Estimates, from a fitted model

For each compound: ML-estimated hardness [GPa]; ML-estimated energy of formation [eV/atom]; ML-estimated highest zone-centre phonon frequency [cm-1]
B36CSe3Si9 is 24.7 -0.21 1056
GePt3 is 3.25 -0.40 213
hexagonal IrMo2S [P63/mmc] is 7.1 -0.38 407
triclinic Ag2HgRh2S8Zn3 [P1] is 2.51 -0.57 381
IrNbNiPd is 4.78 -0.42 236
Br6O19Zn4 is 2.47 -0.41 855
C5HfNbPrTiZr is 18.4 -0.82 727
SiH4 (silane) is 0.98 0.03 2453
Cr2O7Sn2 is 15.0 -2.13 786
Ag2Ge2Y is 2.32 -0.41 275
Al3Ag5F14 is 2.44 -2.63 642
orthorhombic Ge3MgO [Cmcm] is 4.72 -0.74 443
As2Se5 is 0.476 -0.08 300
BP2S is 7.2 -0.39 839
orthorhombic Ge3Nb4 [Cmcm] is 8.9 -0.51 326
Cu1.1Pt0.83Pd0.14Bi0.8924Sb0.0776S2.96 is 1.59 -0.40 352
cubic Co3N2 [Ia-3] is 8.6 0.00 655
cubic SiV [Fm-3m] is 12.9 -0.51 478
ScRh3B0.51C0.49 is 8.2 -0.70 642
La12O is 0.77 -0.47 203
Te0.2Ti1.02S1.8 is 1.85 -1.39 379
Ge3InNaS8 is 2.27 -0.67 449
AsCsS is 1.02 -0.86 405
LiCeEuSiS5 is 2.95 -1.85 543
Li3Ni is 0.60 0.01 413
Cl7GdSi is 1.22 -1.95 488
Er2Ti5Sn6O19 is 5.1 -2.68 757
Ta2.77Sb1.23 is 5.7 -0.21 227
EuS3SnYb is 2.07 -1.77 276
Ni0.2Li0.8GaSi is 5.5 -0.23 415
EuRh3 is 2.40 -0.38 222
F2Ga2IrO4 is 8.9 -1.89 827